Surrogate-model predictions

| formula | space group | system | functional | result |
|---|---|---|---|---|
| beta-Ga₂O₃ | C2/m | (Hf_Ga–Sc_Ga) defect complex | ML-HSE06 | pairing energy (neutral pair from neutral constituents, energy released on pairing) 0.09 eV |
| diamond cubic Si | - | (Sb_Si–Mnᵢ) defect complex | ML-HSE06 | pairing energy (Sb_Si (q = +1) + Mnᵢ (q = 0) -> (Sb_Si-Mnᵢ) (q = +1), energy released on pairing) 0.07 eV |
| 2H-AlN | - | (As_N–Sc_Al) defect complex | estimated HSE06 | pairing energy (As_N (q = 0) + Sc_Al (q = 0) -> (As_N-Sc_Al) (q = 0), energy released on pairing) -0.05 eV |
| 2H-WS2 | P63/mmc | K on W's site next to Zn on W's site | ML-estimated HSE06 | pairing energy (Fermi energy at the conduction band edge, energy released on pairing) -1.25 eV |
| beta-Si₃N₄ | - | (Cd_Si–Liᵢ) defect complex | ML-estimated HSE06 | pairing energy (Fermi energy at mid-gap, energy released on pairing) 1.7 eV |
| 4H-SiC | P6₃mc | (Sc_Si–Nᵢ) defect complex | surrogate HSE06 | pairing energy (Sc_Si (q = -1) + Nᵢ (q = 0) -> (Sc_Si-Nᵢ) (q = -1), energy released on pairing) 0.58 eV |
| theta-Al₂O₃ | - | (In_Al–Zn_Al) defect complex | ML-predicted HSE06 | pairing energy (In_Al (q = 0) + Zn_Al (q = +1) -> (In_Al-Zn_Al) (q = +1), energy released on pairing) 0.03 eV |
| α-Ge | - | (Co_Ge–N_Ge) defect complex | ML-predicted HSE06 | pairing energy (neutral pair from neutral constituents, energy released on pairing) 1.15 eV |
| c-BAs | - | (Ge_B–Oᵢ) defect complex | estimated HSE06 | pairing energy (Fermi energy at mid-gap, energy released on pairing) -0.08 eV |
| zinc-blende SiGe | F-43m | Mg on Si's site next to a vacancy of Ge, an ordered alloy | estimated HSE06 | pairing energy (Mg_Si (q = 0) + Vac_Ge (q = 0) -> (Mg_Si-Vac_Ge) (q = 0), energy released on pairing) 1.91 eV |
| zincite (ZnO) | - | (Y_Zn–Vac_Zn) defect complex | ML-estimated HSE06 | pairing energy (Fermi energy at mid-gap, energy released on pairing) 1.29 eV |
| ordered Hf₀.₅Zr₀.₅O₂ | Pc | (Y_Zr–Fᵢ) defect complex, ordered alloy structure | ML-HSE06 | pairing energy (Y_Zr (q = -1) + Fᵢ (q = 0) -> (Y_Zr-Fᵢ) (q = -1), energy released on pairing) 0.36 eV |
| bixbyite In2O3 | Ia-3 | As on In's site next to interstitial Cu | estimated HSE06 | pairing energy (As_In (q = 0) + Cuᵢ (q = +1) -> (As_In-Cuᵢ) (q = +1), energy released on pairing) 0.91 eV |
| 2H-MoS₂ | - | tin dopant on a molybdenum site complexed with vanadium at an interstitial site | estimated HSE06 | pairing energy (Fermi energy at the valence band edge, energy released on pairing) 1.06 eV |
| monoclinic HfO₂ | P2₁/c | (Na_Hf–Zr_Hf) defect complex | ML-predicted HSE06 | pairing energy (Na_Hf (q = -1) + Zr_Hf (q = 0) -> (Na_Hf-Zr_Hf) (q = -1), energy released on pairing) 0.03 eV |
| α-quartz GeO₂ | - | molybdenum dopant on a germanium site complexed with vanadium at an interstitial site | ML-estimated HSE06 | pairing energy (neutral pair from neutral constituents, energy released on pairing) 1.1 eV |
| h-BN | - | (Lu_B–Clᵢ) defect complex | ML-HSE06 | pairing energy (Lu_B (q = 0) + Clᵢ (q = -1) -> (Lu_B-Clᵢ) (q = -1), energy released on pairing) 1.56 eV |
| zinc-blende ZnS | F-43m | As on Zn's site next to a vacancy of Zn | surrogate HSE06 | pairing energy (neutral pair from neutral constituents, energy released on pairing) 1.93 eV |
| hafnon (HfSiO₄) | - | (Be_Hf–Coᵢ) defect complex | surrogate HSE06 | pairing energy (neutral pair from neutral constituents, energy released on pairing) 9.37 eV |
| zincblende GaAs | F4̄3m | (Ga_As–Hf_Ga) defect complex | ML-predicted HSE06 | pairing energy (Fermi energy at mid-gap, energy released on pairing) 0.87 eV |
| cuprite Cu₂O | - | (Ga_O–Zr_Cu) defect complex | surrogate HSE06 | pairing energy (Ga_O (q = +1) + Zr_Cu (q = +1) -> (Ga_O-Zr_Cu) (q = +2), energy released on pairing) 0.27 eV |
| zinc-blende CdTe | F-43m | Mo on Cd's site next to Sc on Cd's site | ML-predicted HSE06 | pairing energy (Fermi energy at the valence band edge, energy released on pairing) -0.19 eV |
| alpha-GaN | - | (La_Ga–Te_N) defect complex | ML-estimated HSE06 | pairing energy (La_Ga (q = +1) + Te_N (q = +2) -> (La_Ga-Te_N) (q = +3), energy released on pairing) 0.41 eV |
| CuAu-I ordered InGaAs2 | P-4m2 | Be on Ga's site next to interstitial Fe, an ordered alloy | ML-predicted HSE06 | pairing energy (Be_Ga (q = -1) + Feᵢ (q = +1) -> (Be_Ga-Feᵢ) (q = 0), energy released on pairing) 0.54 eV |
| zircon (ZrSiO₄) | - | (B_Si–Zn_Zr) defect complex | ML-HSE06 | pairing energy (B_Si (q = 0) + Zn_Zr (q = -1) -> (B_Si-Zn_Zr) (q = -1), energy released on pairing) 1.04 eV |
| InGaZnO4 | P2/m | Sc on Ga's site next to Te on O's site, an ordered alloy | estimated HSE06 | pairing energy (neutral pair from neutral constituents, energy released on pairing) 0.07 eV |
| quartz (SiO₂) | P3₂21 | (Beᵢ–Oᵢ) defect complex | ML-predicted HSE06 | pairing energy (Fermi energy at the valence band edge, energy released on pairing) -0.5 eV |